ML-r2SCAN+rVV10 gives melt-quenched amorphous C:H (30 at.% H, mass density 1.477 g cm⁻³) (remark: a learned potential made the glass) a formation energy of 0.25 eV/atom. ML-r2SCAN+rVV10 predicts that melt-quenched amorphous SiCaON (24.5 at.% Si, 17 at.% Ca, 43.3 at.% O and 15.2 at.% N) (remark: a learned potential made the glass) has a formation energy of -2.67 eV/atom. ML-r2SCAN+rVV10 predicts that melt-quenched amorphous indium tin hafnium gallium oxide (Sn/(In+Sn+Hf+Ga) = 0.26, Hf/(In+Sn+Hf+Ga) = 0.24, Ga/(In+Sn+Hf+Ga) = 0.16) (remark: a learned potential made the glass) has a formation energy of -2.30 eV/atom. ML-r2SCAN+rVV10 gives melt-quenched amorphous niobium titanium zinc oxide (Ti/(Nb+Ti+Zn) = 0.23, Zn/(Nb+Ti+Zn) = 0.03) (remark: a learned potential made the glass) a formation energy of -2.92 eV/atom. ML-r2SCAN+rVV10 gives melt-quenched amorphous YMgON (31 at.% Y, 15.9 at.% Mg, 34.5 at.% O and 18.6 at.% N) (remark: a learned potential made the glass) a formation energy of -2.68 eV/atom. ML-r2SCAN+rVV10 predicts that melt-quenched amorphous indium strontium lead oxide (In$_{0.76}$Sr$_{0.17}$Pb$_{0.07}$O$_{1.38}$) (remark: a learned potential made the glass) has a formation energy of -1.97 eV/atom. ML-r2SCAN+rVV10 predicts that melt-quenched amorphous zinc gallium tungsten zirconium oxide (Ga/(Zn+Ga+W+Zr) = 0.27, W/(Zn+Ga+W+Zr) = 0.2, Zr/(Zn+Ga+W+Zr) = 0.06) (remark: a learned potential made the glass) has a formation energy of -2.01 eV/atom. ML-r²SCAN gives a-Fe-Mg-Mo (10 at.% Mg and 9 at.% Mo, balance Fe) (remark: a learned potential made the glass) a formation energy of 0.20 eV/atom. ML-r²SCAN predicts that amorphous Fe57Zr30Si13 (remark: a learned potential made the glass) has a formation energy of -0.13 eV/atom. ML-r2SCAN+rVV10 predicts that melt-quenched amorphous Te-Ge-Sb (25 at.% Ge and 17 at.% Sb, balance Te) (remark: a learned potential made the glass) has a formation energy of 0.04 eV/atom. ML-r2SCAN+rVV10 gives amorphous Zn51Zr49 oxide (remark: a learned potential made the glass) a formation energy of -2.80 eV/atom. ML-r²SCAN predicts that amorphous Fe73Co17Y10 (remark: a learned potential made the glass) has a formation energy of 0.08 eV/atom.